Estimated by a model fitted to DFT

Calculations on Ba2PCl(10-14) [R-3m] covered by Fe(110) [Im-3m] with surrogate r2SCAN+rVV10 (remark: this method failed a lab check: work of separation) yield a work of separation of 1.68 J/m².

Calculations on P-3m1 PtSe2(0001) on P42/mnm ZnF2(100) with surrogate r2SCAN+rVV10 (remark: this method failed a lab check: work of separation) yield a work of separation of 0.32 J/m².

Calculations on TaN(11-20) [P-6m2] covered by Ti(0001) [P6_3/mmc] with surrogate r2SCAN+rVV10 yield a work of separation of 5.15 J/m².

With surrogate r2SCAN+rVV10, we obtain for CaGeN2(100) [I-42d] covered by CaO2H2(0001) [P-3m1] a work of separation of 0.9 J/m².

Calculations on I4/mcm Ta2B(101) on P63/mmc V2AlC(0001) with surrogate r2SCAN+rVV10 yield a work of separation of 4.87 J/m².

With surrogate r2SCAN+rVV10, we obtain for ScNi2(111) [Fd-3m] covered by Nb6C5(110) [C2/m] a work of separation of 3.75 J/m².

Calculations on Pb(001) on PbF2(110) (fluorite structure) with surrogate r2SCAN+rVV10 (remark: this method failed a lab check: a work of adhesion's change between two substrates) yield a work of separation of 0.33 J/m².

With surrogate r2SCAN+rVV10, we obtain for TiSi2(111) [Fddd] covered by Co2FeAl(110) [Fm-3m] a work of separation of 3.31 J/m².

Calculations on BaMoO4(001) [I4_1/a] covered by Sr3Sn2O7(100) [Cmcm] with surrogate r2SCAN+rVV10 yield a work of separation of 0.85 J/m².

With surrogate r2SCAN+rVV10, we obtain for Na3P(0001) [P6_3/mmc] covered by TiPtGe(100) [F-43m] a work of separation of 1.43 J/m².

Calculations on IrO2(100) [P4_2/mnm] covered by Nb5Si3(110) [I4/mcm] with surrogate r2SCAN+rVV10 yield a work of separation of 5.05 J/m².

With surrogate r2SCAN+rVV10, we obtain for Bi2SiO5(100) [Cmc2_1] covered by NbIr3(100) [Pm-3m] (remark: this method failed a lab check: work of separation) a work of separation of 3.41 J/m².

With surrogate r2SCAN+rVV10, we obtain for TiNiSn(110) [F-43m] covered by YSi(010) [Cmcm] (remark: this method failed a lab check: work of separation) a work of separation of 2.54 J/m².

With surrogate r2SCAN+rVV10, we obtain for I4/m Ti5Te4(110) on F-43m ZrCoBi(110) (remark: this method failed a lab check: work of separation) a work of separation of 1.32 J/m².

Calculations on KAlF4(001) [P4/mbm] covered by MgI2(0001) [P-3m1] with surrogate r2SCAN+rVV10 yield a work of separation of 0.11 J/m².

Calculations on TbAs(100) [Fm-3m] covered by MnAs(10-10) [P6_3/mmc] with surrogate r2SCAN+rVV10 yield a work of separation of 1.23 J/m².

Calculations on the V(110)/monazite-structured LaPO4(010) interface with surrogate r2SCAN+rVV10 (remark: this method failed a lab check: a work of adhesion's change between two substrates) yield a work of separation of 0.97 J/m².

With surrogate r2SCAN+rVV10, we obtain for PdHg(110) [P4/mmm] covered by Sn(100) [I4_1/amd] a work of separation of 1.63 J/m².

Calculations on P63/mmc Mg(0001) on I41/amd YSi2(001) with surrogate r2SCAN+rVV10 yield a work of separation of 1.83 J/m².

With surrogate r2SCAN+rVV10, we obtain for Ti5Se4(110) [I4/m] covered by YSi2(11-20) [P6/mmm] a work of separation of 1.08 J/m².

With surrogate r2SCAN+rVV10, we obtain for HoTe(100) [Fm-3m] covered by Hf2S(0001) [P6_3/mmc] a work of separation of 2.11 J/m².

Calculations on La2O2S(01-11) [P-3m1] covered by ZrAl3(001) [I4/mmm] with surrogate r2SCAN+rVV10 (remark: this method failed a lab check: work of separation) yield a work of separation of 1.23 J/m².

Calculations on Ta(110) on Sr-ended SrVO3(001) (cubic perovskite structure) with surrogate r2SCAN+rVV10 (remark: this method has passed no lab check, and failed one on pairs that react) yield a work of separation of 1.82 J/m².

With surrogate r2SCAN+rVV10, we obtain for K(100) [Im-3m] covered by Pd7Se2(10-1) [P2_1/c] a work of separation of 1.43 J/m².

Calculations on SrMg2As2(10-11) [P-3m1] covered by BaI2(101) [Pnma] with surrogate r2SCAN+rVV10 yield a work of separation of 0.37 J/m².

With surrogate r2SCAN+rVV10, we obtain for Pt(111) on LiYF4(112) (scheelite structure) (remark: this method failed a lab check: a work of adhesion's change between two substrates) a work of separation of 0.52 J/m².

Calculations on SiGe(110) [F-43m] covered by Ga2AsP(100) [P-4m2] [zincblende (110)] with surrogate r2SCAN+rVV10 yield a work of separation of 2.58 J/m².

Calculations on I4/mcm V5Si3(110) on I4/mcm Mo5Si3(110) with surrogate r2SCAN+rVV10 yield a work of separation of 5.91 J/m².

Calculations on the Rh(001)/shcherbinaite-structured V2O5(001) interface with surrogate r2SCAN+rVV10 (remark: this method failed a lab check: a work of adhesion's change between two substrates) yield a work of separation of 1.23 J/m².

Calculations on LaSeF(10-10) [P6_3/mmc] covered by Au(110) [Fm-3m] with surrogate r2SCAN+rVV10 (remark: this method failed a lab check: work of separation) yield a work of separation of 0.58 J/m².

With surrogate r2SCAN+rVV10, we obtain for Fdd2 Ba3P4(010) on Pnma Sn2S3(001) a work of separation of 0.66 J/m².

With surrogate r2SCAN+rVV10, we obtain for Pnma Cr3C2(100) on F-43m GaAs(100) (remark: this method failed a lab check: work of separation) a work of separation of 2.91 J/m².